KRb4BAs5 (P2/m), 300 K by ML-r2SCAN+rVV10 => percentage of lattice thermal conductivity from wave-like tunnelling 28.1
ZnCaAl4S8 (P-4), 300 K by ML-r2SCAN => percentage of lattice thermal conductivity from wave-like tunnelling 8.5
LiYP2O7 (P21), 300 K by ML-r2SCAN => percentage of lattice thermal conductivity from wave-like tunnelling 18.0
CoFeCrO4 (P4122), 300 K by ML-r2SCAN+U => percentage of lattice thermal conductivity from wave-like tunnelling 1.9